Approximate values from a learned model for possibly hypothetical materials (not first-principles results)

crystal & space group & theory & predicted band gap [eV] \\
\hline
TlCu$_2$Ag$_6$Au$_3$S$_8$ & I4/mmm & ML-HSE06 & 0.35 \\
Zn3GaSb3 & Pnma & ML-HSE06 & 0.03 \\
CrVSe$_2$S$_2$ & Pmc2$_1$ & ML-HSE06 & 0.04 \\
Ag$_2$KUCl$_6$ & C2/m & ML-HSE06 & 2.25 \\
Rb$_3$GdCuHfO$_6$ & C2 & ML-HSE06 & 3.26 \\
Hg2Cd2MgTe5 & I-4m2 & ML-GW (G₀W₀@r²SCAN) & 1.16 \\
Li$_7$BiSe$_2$ & R3 & ML-HSE06 & 1.96 \\
AuTi$_2$NiCu$_3$As$_4$ & Pm & ML-HSE06 & 0.00 \\